Approximate values from a learned model.

Rb3NaCu2As2 (Pm)
functional: ML-r2SCAN+rVV10
mean electron effective mass: 0.37 m_e

K2SnTe2 (Cmc21)
functional: ML-r2SCAN+rVV10
mean electron effective mass: 0.42 m_e